Estimates for ideal, clean interfaces

formula & method & remark & result \\
\hline
Pnma La2TiO5(001) on F-43m GaSb(110) & surrogate r2SCAN+rVV10 & - & separation work 0.77 J m-2 \\
Ti$_2$InN(0001) (P6$_3$/mmc)/zirconium disilicide (010) (Cmcm) junction & surrogate r2SCAN+rVV10 & - & separation work 5.32 J m-2 \\
Ba$_2$BiSbO$_6$(01$\bar{1}$2) (R$\bar{3}$)/copper aluminum ditelluride (001) (I$\bar{4}$2d) junction & surrogate r2SCAN+rVV10 & - & separation work 0.85 J m-2 \\
trititanium aluminide (0001) (P6$_3$/mmc)/silver cobalt oxide (0001) (P6$_3$/mmc) junction & surrogate r2SCAN+rVV10 & this method failed a lab check: work of separation & separation work 2.84 J m-2 \\
indium monoselenide (0001) (P6$_3$/mmc)/radium fluoride (111) (Fm$\bar{3}$m) junction & surrogate r2SCAN+rVV10 & - & separation work 0.8 J m-2 \\
LaZn$_5$(0001) (P6/mmm)/platinum ditelluride (0001) (P$\bar{3}$m1) junction & surrogate r2SCAN+rVV10 & - & separation work 1.11 J m-2 \\
dititanium oxide (0001) (P$\bar{3}$m1)/RuGa$_2$(001) (Fddd) junction & surrogate r2SCAN+rVV10 & this method failed a lab check: work of separation & separation work 4.36 J m-2 \\
zirconium disilicide (010) (Cmcm)/tantalum(110) (Im$\bar{3}$m) junction & surrogate r2SCAN+rVV10 & - & separation work 4.96 J m-2 \\
aluminum(110) (Fm$\bar{3}$m)/tantalum trisulfide (10$\bar{1}$) (P2$_1$/m) junction & surrogate r2SCAN+rVV10 & - & separation work 0.62 J m-2 \\
Co$_2$AlSi$_2$(11$\bar{2}$0) (P$\bar{3}$m1)/titanium monoselenide (10$\bar{1}$0) (P6$_3$/mmc) junction & surrogate r2SCAN+rVV10 & - & separation work 1.67 J m-2 \\
Fm-3m Ac(111) on C2/m Al2O3(100) & surrogate r2SCAN+rVV10 & this method failed a lab check: work of separation & separation work 0.63 J m-2 \\
molybdenum dioxide (101) (P4$_2$/mnm)/RbTmS$_2$(10$\bar{1}$4) (R$\bar{3}$m) junction & surrogate r2SCAN+rVV10 & this method failed a lab check: work of separation & separation work 1.01 J m-2 \\
Cmcm ScSi(111) on P63/mmc Mg(0001) & surrogate r2SCAN+rVV10 & - & separation work 1.56 J m-2 \\
P63/mmc NiSb(10-10) on Pm-3m HoMg(100) & surrogate r2SCAN+rVV10 & - & separation work 2.84 J m-2 \\
vanadium aluminum carbide (0001) (P6$_3$/mmc)/titanium(10$\bar{1}$1) (P6$_3$/mmc) junction & surrogate r2SCAN+rVV10 & - & separation work 4.87 J m-2 \\
palladium(111) coating on silica(0001) (quartz structure) & surrogate r2SCAN+rVV10 & this method failed a lab check: a work of adhesion's change between two substrates & ideal work of separation (W$_{sep}$) 0.42 J m-2 \\
lanthanum oxyfluoride (101) (P4/nmm)/Ba$_2$ZnBi$_2$(110) (Ibam) junction & surrogate r2SCAN+rVV10 & - & separation work 0.36 J m-2 \\
FeAl$_6$(100) (Cmcm)/Hf$_3$AlN(010) (Cmcm) junction & surrogate r2SCAN+rVV10 & - & separation work 3.63 J m-2 \\
rhodium(111) coating on Al-ended lithium aluminate (101) (γ-LiAlO2 type) & surrogate r2SCAN+rVV10 & this method failed a lab check: a work of adhesion's change between two substrates & ideal work of separation (W$_{sep}$) 1.56 J m-2 \\
Ti$_5$Se$_4$(100) (I4/m)/Ta$_3$Al$_2$C(110) (P4$_1$32) junction & surrogate r2SCAN+rVV10 & - & separation work 1.54 J m-2 \\
titanium aluminide (001) (P4/mmm)/AlInN$_2$(100) (Pmc2$_1$) [wurtzite (11-20)] junction & surrogate r2SCAN+rVV10 & this method failed a lab check: work of separation & separation work 3.67 J m-2 \\
Ti$_2$GaN(0001) (P6$_3$/mmc)/tricalcium tungstate (010) (P2$_1$/c) junction & surrogate r2SCAN+rVV10 & this method failed a lab check: work of separation & separation work 2.75 J m-2 \\
ZrPtGe(101) (Pnma)/SrNb$_4$O$_6$(001) (P4/mmm) junction & surrogate r2SCAN+rVV10 & - & separation work 1.54 J m-2 \\
ZrRu(100) (Pm$\bar{3}$m)/ZrW$_2$(100) (Fd$\bar{3}$m) junction & surrogate r2SCAN+rVV10 & - & separation work 5.22 J m-2 \\